Machine-learning estimates, not calculations

According to ML-HSE06, a Hf_Zn-Sᵢ pair in zincblende ZnS (remark: shallow levels aren't counted) has a transition level above valence band (+2/+1) of 2.04 eV.
According to estimated HSE06, Sc on Zr's site next to interstitial Cl in monoclinic ZrO2 in P21/c (remark: shallow levels aren't counted) has a transition level above valence band (+2/+1) of 0.54 eV.
According to ML-estimated HSE06, a F_O-Gaᵢ pair in β-Ga₂O₃ (remark: shallow levels aren't counted) has a transition level above valence band (+2/0) of 3.97 eV.
At the ML-predicted HSE06 level, a Ge_Si-Pd_Si pair in Si-I (remark: shallow levels aren't counted) shows a transition level above valence band (0/-1) of 0.94 eV.
According to ML-HSE06, a Cl_O-Li_Al pair in corundum (Al₂O₃) (remark: shallow levels aren't counted) has a transition level above valence band (+1/0) of 1.26 eV.
According to ML-HSE06, a C_In-Sc_In pair in c-In₂O₃ (remark: shallow levels aren't counted) has a transition level above valence band (+2/+1) of 0.59 eV.
According to surrogate HSE06, Sr on Mo's site next to interstitial Cl in 2H-MoS2 in P63/mmc (remark: shallow levels aren't counted) has a transition level above valence band (+1/0) of 0.13 eV.
According to ML-estimated HSE06, an As_O-Lu_Hf pair in monoclinic HfO₂ in P2₁/c (remark: shallow levels aren't counted) has a transition level above valence band (+6/+4) of 1.1 eV.